Surrogate-model predictions

ML-r2SCAN+rVV10 run on Fe3Al2Si4(010) (Cmcm) on top of InSe(0001) (R3m) (remark: this method failed a lab check: work of separation) finished: work of separation = 1.09 J/m²
ML-r2SCAN+rVV10 run on Pbcn W2C(010) on Pm-3m MgAu(111) finished: work of separation = 2.98 J/m²
ML-r2SCAN+rVV10 run on Pbcn FeAl3Si2(100) on I41md TaP(101) finished: work of separation = 2.7 J/m²
ML-r2SCAN+rVV10 run on WC(10-11) (P-6m2) on top of CrB(010) (Cmcm) finished: work of separation = 4.88 J/m²
ML-r2SCAN+rVV10 run on Re(0001) (P63/mmc) on top of Ba3As2O8(01-12) (R-3m) (remark: this method failed a lab check: work of separation) finished: work of separation = 0.85 J/m²
ML-r2SCAN+rVV10 run on Ba2PCl(10-14) (R-3m) on top of TeO2(101) (P41212) finished: work of separation = 1.49 J/m²
ML-r2SCAN+rVV10 run on ZrGe2(010) (Cmcm) on top of AlP(110) (F-43m) (remark: this method failed a lab check: work of separation) finished: work of separation = 1.78 J/m²
ML-r2SCAN+rVV10 run on Fe(110) on top of Hf-terminated aluminium diboride-type HfB2(0001) (remark: this method has passed no lab check, and failed one on pairs that react) finished: work of separation = 4.87 J/m²
ML-r2SCAN+rVV10 run on ZrTe2(0001) (P-3m1) on top of TbZn(110) (Pm-3m) finished: work of separation = 1.36 J/m²
ML-r2SCAN+rVV10 run on I41md TaP(001) on Fm-3m ThN(100) finished: work of separation = 2.82 J/m²
ML-r2SCAN+rVV10 run on NdS(100) (Fm-3m) on top of Ge(100) (Fd-3m) (remark: this method failed a lab check: work of separation) finished: work of separation = 1.39 J/m²
ML-r2SCAN+rVV10 run on Er2O2Se(0001) (P-3m1) on top of InF3(0001) (R-3c) finished: work of separation = 1.05 J/m²